Estimates for ideal, clean interfaces

R3m RbIO3(11-20) on P6222 CrSi2(10-10) was studied in surrogate r²SCAN+rVV10, where its W_sep equals 2.9 J m⁻².
P-62m Pt2Ge(10-11) on P63/mmc VP(10-10) was studied in surrogate r²SCAN+rVV10, where its W_sep equals 2.5 J m⁻².